Estimates, from a fitted model

# ML-estimated high-frequency dielectric constant; ML-estimated bandgap [electronvolts]
Fe1.4Co0.6O3 6.6 1.76
Cs0.2K0.8LiTe 4.25 2.93
Tm3La5O12 3.90 5.26
Pb1.83Mg0.4Ta1.6O6.39 5.5 3.84
Ca8Sr(BN2)6 4.01 3.72
cubic CoN3 (space group Im-3, cubic) 8.3 2.11
GeP2S6 5.2 2.78
orthorhombic Sr5Al3BrO9 (space group C2221, orthorhombic) 3.01 5.39
BeAu2SiSe4 8.0 2.03
Li6Ge2O7 2.75 5.87
Er2CoGe4C5N12 4.00 3.28
CeMn4As12 19.9 0.22
LaMgAsO 7.2 1.87
ZnCuH4 5.0 3.03
SbBr5 4.46 2.19
Bi3Cl2F15 2.73 3.92
CsErSiTe4 6.5 1.55
monoclinic HfBr4 (space group P2/c, monoclinic) 3.70 3.98
Ti0.25Pd0.75O2 10.1 1.30
Ga7BiO12 4.11 3.87
DySbO4 3.82 4.24
Al0.41C0.0297O0.0003Ga0.56N 4.59 4.28
AuC3 6.0 2.32
Ca2Hf3Sn3S3O11 4.61 2.99